Estimates for ideal, clean interfaces

According to ML-predicted r²SCAN+rVV10, Fm-3m YP (100) with a Fm-3m Ag (100) overlayer has a work of separation of 1.4 J/m².
According to ML-predicted r²SCAN+rVV10, Fm-3m RbBr (100) with an I4/mmm TiAl3 (101) overlayer (remark: this method failed a lab check: work of separation) has a work of separation of 0.4 J/m².
At the ML-predicted r²SCAN+rVV10 level, P4/nmm Ta2Se(001) on F-43m CdTe(100) (remark: this method failed a lab check: work of separation) shows a work of separation of 0.4 J/m².
At the ML-predicted r²SCAN+rVV10 level, R-3m Bi2Te2S (0001) with a Fddd TiSi2 (111) overlayer (remark: this method failed a lab check: work of separation) shows a work of separation of 0.4 J/m².
According to ML-predicted r²SCAN+rVV10, P4_2/mnm TiO2 (100) with an I4/mcm CsN3 (112) overlayer has a work of separation of 0.6 J/m².
At the ML-predicted r²SCAN+rVV10 level, Fm-3m TiC (100) with a Pm-3n V3Ge (110) overlayer shows a work of separation of 3.9 J/m².
At the ML-predicted r²SCAN+rVV10 level, Hf (0001) on top of fluorite-structured SrF2 (110) (remark: this method failed a lab check: a work of adhesion's change between two substrates) shows a work of separation of 0.9 J/m².
At the ML-predicted r²SCAN+rVV10 level, R3m ZrCl2 (0001) with an Im-3m V (110) overlayer (remark: this method failed a lab check: work of separation) shows a work of separation of 0.3 J/m².
According to ML-predicted r²SCAN+rVV10, P6422 TaSi2(10-10) on Fm-3m Li3Sb(110) (remark: this method failed a lab check: work of separation) has a work of separation of 1.8 J/m².
According to ML-predicted r²SCAN+rVV10, P6_3/mmc TlInS2 (0001) with a P-6m2 GaSe (0001) overlayer has a work of separation of 0.2 J/m².
At the ML-predicted r²SCAN+rVV10 level, I41/amd CaCrO4(110) on P63/mmc Na3Sb(10-10) shows a work of separation of 0.6 J/m².
According to ML-predicted r²SCAN+rVV10, Ce (001) on top of molybdenum disilicide-structured MoSi2 (001) (remark: this method has passed no lab check, and failed one on pairs that react) has a work of separation of 3.4 J/m².
At the ML-predicted r²SCAN+rVV10 level, Im-3m Cs(111) on Im-3m Li(110) shows a work of separation of 0.3 J/m².
At the ML-predicted r²SCAN+rVV10 level, Pnnm PtGe2 (110) with a Cmmm Ta5B6 (111) overlayer shows a work of separation of 2.8 J/m².
According to ML-predicted r²SCAN+rVV10, Pmmn Cu3Al (001) with a Pbam Ru5Si3 (100) overlayer has a work of separation of 3.8 J/m².
At the ML-predicted r²SCAN+rVV10 level, Fm-3m PtSn2 (110) with a Pm-3m PrMg (100) overlayer shows a work of separation of 2.4 J/m².
According to ML-predicted r²SCAN+rVV10, Cmcm MgTi2O5 (110) with a P4/nmm ZrSiSe (001) overlayer (remark: this method failed a lab check: work of separation) has a work of separation of 0.4 J/m².
According to ML-predicted r²SCAN+rVV10, R-3 CaSnO3 (0001) with a P4_2/mnm MgF2 (101) overlayer has a work of separation of 0.7 J/m².
According to ML-predicted r²SCAN+rVV10, P6_3/m PrBr3 (11-20) with an I-42m V3S (110) overlayer (remark: this method failed a lab check: work of separation) has a work of separation of 0.8 J/m².
At the ML-predicted r²SCAN+rVV10 level, Fm-3m ScSe (100) with a Fm-3m Fe3Al (100) overlayer shows a work of separation of 1.8 J/m².
According to ML-predicted r²SCAN+rVV10, P6_3/mmc K3As (10-10) with a Fm-3m CaF2 (111) overlayer has a work of separation of 0.3 J/m².
At the ML-predicted r²SCAN+rVV10 level, I-42d MgGeAs2 (100) with a R-3m B6As (0001) overlayer shows a work of separation of 2.2 J/m².
At the ML-predicted r²SCAN+rVV10 level, Fm-3m VN (100) with a Fm-3m Al (111) overlayer shows a work of separation of 1.3 J/m².
According to ML-predicted r²SCAN+rVV10, Pm-3m Ti3InN (111) with a Fm-3m NiSi2 (111) overlayer has a work of separation of 3.1 J/m².